Estimates from a network trained on simulations for materials that may not exist (not simulated directly)

Compound & Symmetry & Functional & Estimated bandgap [eV] \\
\hline
Rb$_2$CoSnGeS$_4$ & P321 & ML-HSE & 2.2 \\
Mo$_2$O$_3$(PO$_4$)$_2$ & P2$_1$/m & ML-DD-r²SCANH with spin-orbit coupling & 5.3 \\
Cs4Pb8Sn & I4mm & ML-HSE & 1.0 \\
CaLaAl$_3$O$_7$ & Cc & ML-HSE & 6.0 \\
Na$_6$Si$_3$Hg$_2$GeTe$_{12}$ & C2 & ML-HSE & 1.8 \\
Ag$_8$Ga$_7$AlO$_8$S$_8$ & P1 & ML-HSEsol & 1.8 \\
Co$_5$Ge$_2$P$_6$Pb$_2$O$_{28}$ & P-1 & ML-evGW0 & 2.3 \\
C$_{10}$H$_9$Cl$_2$HgN$_3$ & P-1 & ML-HSE & 3.5 \\
SbP$_2$O$_7$ & P2$_1$/c & ML-DD-r²SCANH with spin-orbit coupling & 6.4 \\
Zr4O & Cmce & ML-HSE & 0.0 \\
Li$_4$Al$_4$Si$_6$PoCO$_{24}$ & C2/m & ML-HSE & 4.3 \\
MnSi$_2$Se$_4$ & R-3m & ML-HSE & 0.7 \\
ZrNSe & P2$_1$/m & ML-DD-RSH-CAM with spin-orbit coupling & 1.1 \\
La6CuTe2 & P-62m & ML-HSE & 0.0 \\
Rb2KAl3F12 & P21/m & ML-HSE & 9.4 \\
zirconium pyroarsenate (ZrAs$_2$O$_7$) & C2/c & ML-HSE & 5.9 \\
TiSnGeIrO$_8$ & I-4 & ML-HSE & 1.5 \\
GdPdF$_7$ & P2$_1$/c & ML-HSE & 4.0 \\
CdCu2SnS4 & C2/c & ML-HSEsol & 1.0 \\
MnCd$_6$GeSe$_4$S$_4$ & P2$_1$/m & ML-DD-r²SCANH with spin-orbit coupling & 1.7 \\
silver potassium carbonate (KAgCO$_3$) & Cmce & ML-HSE & 3.8 \\
YNbSe$_4$ & P-3m1 & ML-HSE & 0.1 \\
ZnGaAuF$_7$ & Cc & ML-HSE & 2.8 \\
K$_2$HgZr$_3$S$_8$ & R3m & ML-HSE & 1.9 \\